A fitted model's guesses for real and hypothetical materials (not first-principles results)

Crystal	Space group	Case	Theory	Ionisation energy [eV]
CrOCl	P21/m	(100) surface	ML-r2SCAN+rVV10	6.7